Estimated by a model fitted to DFT

ML-r²SCAN+rVV10 predicts that orthorhombic Ti₂Se(100) on a cubic InP(110) substrate (remark: this method failed a lab check: work of separation) has a work of separation of 2.13 J/m².
ML-r²SCAN+rVV10 gives tetragonal Mo₅Si₃(100) on a cubic CaTe(100) substrate (remark: this method failed a lab check: work of separation) a work of separation of 1.52 J/m².
ML-r²SCAN+rVV10 gives cubic Na₂S(110) on a cubic Ag₂O(110) substrate a work of separation of 1.12 J/m².
ML-r²SCAN+rVV10 predicts that P63/mmc PdTe(10-11) on Fm-3m NaF(100) (remark: this method failed a lab check: work of separation) has a work of separation of 0.22 J/m².
ML-r²SCAN+rVV10 predicts that hexagonal Zr(101̄0) on a W(100) (Im3̄m) substrate has a work of separation of 5.54 J/m².
ML-r²SCAN+rVV10 predicts that tetragonal MgF₂(100) on a rhombohedral CuRhO₂(011̄2) substrate has a work of separation of 0.85 J/m².
ML-r²SCAN+rVV10 predicts that La(001) on top of VC(001) (remark: this method has passed no lab check, and failed one on pairs that react) has a work of separation of 2.34 J/m².
ML-r²SCAN+rVV10 predicts that hexagonal WC(112̄0) on an orthorhombic OsAs₂(010) substrate (remark: this method failed a lab check: work of separation) has a work of separation of 3.03 J/m².
ML-r²SCAN+rVV10 predicts that Fd-3m PrMg2(110) on Fm-3m NaI(100) (remark: this method failed a lab check: work of separation) has a work of separation of 0.46 J/m².
ML-r²SCAN+rVV10 gives cubic RbF(100) on a cubic MgSe(100) substrate a work of separation of 0.5 J/m².
ML-r²SCAN+rVV10 predicts that P63/mmc V2AlC(0001) on R-3m Ca2AsI(0001) (remark: this method failed a lab check: work of separation) has a work of separation of 0.94 J/m².
ML-r²SCAN+rVV10 gives cubic ScRh₃(100) on a tetragonal RuO₂(110) substrate a work of separation of 3.51 J/m².
ML-r²SCAN+rVV10 predicts that Fm-3m Cs2TeCl6(111) on R-3m Sb2Te2Se(0001) has a work of separation of 0.22 J/m².
ML-r²SCAN+rVV10 gives RuAl(110) on top of Pd₂Si(112̄1) (remark: this method has passed no lab check, and failed one on pairs that react) a work of separation of 3.61 J/m².
ML-r²SCAN+rVV10 gives Ce(111) on top of Ti₂N(101) (remark: this method has passed no lab check, and failed one on pairs that react) a work of separation of 2.86 J/m².
ML-r²SCAN+rVV10 gives trigonal SrMg₂Sb₂(0001) on an orthorhombic V₂MoO₈(010) substrate a work of separation of 1.43 J/m².